Learned estimates of DFT results for possibly hypothetical materials (not simulated directly):

- Al₂BaTe₄ (P4/nbm), at a temperature of 300 K: ML-r²SCAN+rVV10 tunnelling percent of conductivity 4
- AlCr₃Mn₂Se₈ (R-3m): ML-r²SCAN predicted gap slope with log volume 0.0 eV
- AlCu₇ (P3): ML-r²SCAN elastic constant (C12) 124 GPa
- N₂OSc₄Se₂ (C2/m): ML-r²SCAN hole polaron binding 66 meV
- BiPd2Zn (Ama2): ML-r²SCAN states at the Fermi level 0.34 per eV per atom
- Ag₉BaCa₂Ga₂ (Immm): ML-r²SCAN plasmonic quality −ε1/ε2 at 633 nm 1.1
- MnO₄₈W₇Y₁₆ (P2₁/m): ML-r²SCAN predicted least direct gap slope with log volume 1.0 eV
- AsRu₈Si₂ (C2/m): ML-r²SCAN lowest plasma frequency 2.6 eV